Crystal	Space group	System	Functional	Remark	Result
BaRa4SrMg2F16	Pnma	-	ML-HSE06	-	estimated band gap E_g 8.70 eV
LiBeP	P4/nmm	antisite beryllium on the lithium sublattice (Be_Li)	ML-HSE06	further charges may be stable	transition level ε(+/0) measured from the VBM 1.67 eV
K3NbTeO7	Pnma	-	ML-r2SCANh	-	static dielectric constant ε_0 15.4
LiTiP2O7	P21	-	ML-r2SCAN+U	-	estimated band gap E_g 2.03 eV
amorphous Si0.8P0.2O2.1/GaAs stack	-	-	ML-r2SCAN with hybrid band edges	a learned potential made the glass; this method failed a lab check	electron barrier from GaAs into Si0.8P0.2O2.1 3.80 eV
C2H5YN2O2S	P2_1/c	-	ML-r2SCAN+rVV10	-	CBM effective mass 3.7 mₑ
Si3GeTe4	R3m	-	ML-r2SCAN+rVV10	-	average linear thermal expansivity at T = 300 K 13.8 ppm/K
Ba6RhN2I3	C2/m	-	ML-r²SCAN	-	estimated band gap E_g 1.55 eV